Calculated results with some random noise added

{"formula": "baddeleyite-type HfO2", "case": "substitutional La on the Hf site and one Ta atom in place of a host Hf atom on neighbouring sites", "xc": "approximate HSE06", "position of the -1/-2 level above the VBM [eV]": 5.34}